Estimated by a model fitted to DFT

[surrogate HSE06] c-Si, substitutional Na impurity next to a substitutional As impurity: Eb (isolated defects minus complex) for (As_Si-Na_Si)^0 from As_Si^+ + Na_Si^- = 1.19 eV
[surrogate HSE06] 4H-SiC (P6_3mc, hexagonal), Mn interstitial next to substitutional vanadium on the Si site (remark: shallow levels aren't counted): E(0/−) - E_VBM = 2.62 eV
[ML-estimated HSE06] α-quartz SiO2 (P3_221, trigonal), F interstitial next to substitutional Cu on the Si site: Eb (isolated defects minus complex) for neutral pair from neutral constituents = 1.63 eV
[surrogate HSE06] C (Fd-3m), S migration by the interstitial mechanism, diamond-cubic, charge +2: migration barrier = 2.51 eV
[surrogate HSE06] alpha-Al2O3 (R-3c), As on Al's site next to Ca on Al's site: Eb (isolated defects minus complex) for (As_Al-Ca_Al)^2+ from As_Al^2+ + Ca_Al^0 = 0.53 eV
[surrogate HSE06] B4 ZnO, N interstitial next to substitutional Cd on the Zn site: Eb (isolated defects minus complex) for neutral pair from neutral constituents = 0.19 eV
[ML-HSE06] HfO2 (Pca2_1, orthorhombic), Be interstitial next to a vacant O site (remark: shallow levels aren't counted): E(−/2−) - E_VBM = 5.24 eV
[surrogate r²SCAN] Co (P63/mmc), F migration by the vacancy mechanism, hcp, on Co's site, paired with a vacancy of Co: migration barrier = 0.73 eV
[ML-HSE06] ZnGaInO4 (P2/m, monoclinic), substitutional Sb on the Zn site next to substitutional Li on the In site, ordered alloy (remark: shallow levels aren't counted): E(2+/+) - E_VBM = 0.23 eV
[ML-predicted HSE06] diamond-cubic Ge, Fe interstitial next to a substitutional B impurity: Eb (isolated defects minus complex) for (B_Ge-Fe_i)^0 from B_Ge^- + Fe_i^+ = 0.47 eV
[ML-HSE06] wurtzite GaN (P63mc), Cu on Ga's site next to P on N's site: Eb (isolated defects minus complex) for n-type limit, EF = Ec = 0.35 eV
[estimated HSE06] alpha-quartz GeO2 (P3121), Ta on Ge's site next to interstitial Ni (remark: shallow levels aren't counted): E(2+/+) - E_VBM = 1.97 eV
[ML-HSE06] wurtzite AlN (P63mc), Ca on Al's site next to Ni on Al's site: Eb (isolated defects minus complex) for p-type limit, EF = Ev = 0.26 eV
[estimated r²SCAN] Si2N2O (Cmc2_1, orthorhombic), interstitial Ga diffusion, orthorhombic, q = +3: migration barrier = 0.76 eV
[ML-predicted r²SCAN] AlLaO3 (R-3c, rhombohedral), interstitial Au diffusion, rhombohedral, q = +1: migration barrier = 1.11 eV
[ML-r²SCAN] TiN (Fm-3m, cubic), Va_N-mediated Sn_N diffusion, rock-salt: migration barrier = 4.03 eV
[estimated HSE06] ordered Hf0.5Zr0.5O2 (Pc, monoclinic), O self-interstitial next to substitutional Si on the Hf site, ordered alloy (remark: shallow levels aren't counted): E(2−/3−) - E_VBM = 5.53 eV
[ML-predicted HSE06] BN (F-43m), Zn on B's site next to a vacancy of B: Eb (isolated defects minus complex) for neutral pair from neutral constituents = 1.66 eV
[surrogate r²SCAN] ZnSe (F-43m, cubic), interstitial Si diffusion, zinc-blende, q = +4: migration barrier = 1.84 eV
[ML-HSE06] cubic In2O3, substitutional Sc on the In site next to substitutional Ga on the In site: Eb (isolated defects minus complex) for (Ga_In-Sc_In)^+ from Ga_In^0 + Sc_In^+ = 0.17 eV
[ML-HSE06] zinc-blende Si0.5Ge0.5 (F-43m, cubic), substitutional Zn on the Ge site next to substitutional Cr on the Si site, ordered alloy: Eb (isolated defects minus complex) for n-type limit, EF = Ec = 0.04 eV
[estimated HSE06] cubic BAs (F-43m, cubic), Cl interstitial next to substitutional C on the As site: Eb (isolated defects minus complex) for neutral pair from neutral constituents = 2.47 eV
[ML-estimated HSE06] beta-Ga2O3 (C2/m, monoclinic), N interstitial next to substitutional Hf on the Ga site (remark: shallow levels aren't counted): E(+/0) - E_VBM = 2.05 eV
[ML-predicted r²SCAN] ZrO2 (P2_1/c, monoclinic), interstitial Re diffusion, monoclinic, q = +1: migration barrier = 3.12 eV